All results below come from a machine-learned surrogate that estimates what the named method would give; none is a calculation or measurement. Some random noise has been added.

For the relaxed separation work for the Ti(0001)/orthorhombic perovskite-type LaScO3(010) stack with an amount of N equivalent to 0.62 ML between the layers (remark: this method failed a lab check: a work of adhesion's change between two substrates), the ML-r2SCAN+rVV10 value is 2.2 J/m².
Note that the ML-r2SCAN minimum segregation energy (interface minus semiconductor interior, at the most favourable site) for interstitial Pt at an interface site in the RhSi/Si(110) stack (remark: an idealized interface) is -2.0 eV.
For a system consisting of cubic perovskite-type SrMoO3(110) coated with Pd(001), with an amount of F equivalent to 1/4 ML at the boundary (remark: this method has passed no lab check, and failed one on pairs that react), the ML-r2SCAN+rVV10 relaxed adhesion energy (work per area to split the interface, minimized over which surface keeps the impurity) is about 1.04 J/m².
The value we adopt for the ML-HSE06 pair binding energy (energy of the isolated neutral defects minus that of the neutral pair) of SrTiO3 (I4/mcm) containing H at a site normally held by O and an empty Sr lattice site as nearest neighbours is 1.06 eV.
The table lists the ML-r2SCAN interface segregation energy (referenced to the dopant inside the semiconductor, negative if the best interface site attracts it) for an interstitial F atom at the plane of contact between Sc3RuC4 and Si(110) (remark: an idealized interface) as -2.84 eV.
The ML-HSE06 value of the neutral-state binding energy for Ge with the Al-on-Ge substitution sitting right next to the Ag interstitial is about 1.6 eV.
Within the ML-HSE06 approximation, the binding energy (separated minus paired, all defects neutral) for wurtzite GaN containing the Sc interstitial and a single Ru interstitial as nearest neighbours takes the value about 1.0 eV.
Note that the ML-HSE06 capture energy (drop in energy on adding one neutral interstitial to the neutral cluster) for an extra Li atom between lattice sites attached to the S3V cluster in Ge is 1.9 eV.
The relaxed separation energy per unit area obtained with ML-r2SCAN+rVV10 for Au(001) bonded to bixbyite-type In2O3(110) with F at 13.8 atoms per nm² in between (remark: this method failed a lab check: a work of adhesion's change between two substrates) is 1.5 J/m².
Question: For Re(0001) bonded to La2SiO5(-101) (X1 oxyorthosilicate structure) with Cl impurities at 1.1e15 cm⁻² in between (remark: not checked against measurements), what is the relaxed interfacial work of separation in ML-r2SCAN? Answer: 0.29 J/m².
For a film of Ba(110) on rock salt-type MgO(001) with S impurities at 2.8e14 cm⁻² at the interface (remark: this method failed a lab check: a work of adhesion's change between two substrates), we find the ML-r2SCAN+rVV10 work of separation after relaxation to be 0.3 J/m2.
As for a single Ni interstitial in the interfacial region of Pt3Si/Ge(001) (remark: an idealized interface), the segregation energy (final minus initial energy as the dopant leaves the semiconductor interior for the best interface site) with ML-r2SCAN comes out at -1.5 eV.
The ML-HSE06 data give the pair stabilization energy (energy saved by combining two neutral defects into a neutral complex) for an empty As lattice site and Ag on the B sublattice on neighbouring sites in zinc-blende BAs as 3.64 eV.
The predicted segregation energy (best interface site versus semiconductor bulk, negative values favour pile-up) for Al occupying one Si site at the plane of contact between Hf3Ge2 and Si(001) (remark: an idealized interface), using ML-r2SCAN, is about -1.33 eV.
Using ML-r2SCAN, we find that the relaxed work of separation for Cu(001) on SiO2(101) (α-cristobalite structure) with Si impurities at 7.3e14 cm⁻² trapped beneath the film (remark: not checked against measurements) is 0.2 J/m².
For the V2Ga5/SiGe(001) heterointerface hosting N on the Si sublattice (remark: an idealized interface), the interfacial dopant segregation energy at the ML-r2SCAN level of theory is about -2.13 eV.
What does ML-r2SCAN give for the interface segregation energy (referenced to the dopant inside the semiconductor, negative if the best interface site attracts it) of FeGe on Ge(001) with Zn at a site normally held by Ge at the interface (remark: an idealized interface)? about -1.0 eV.
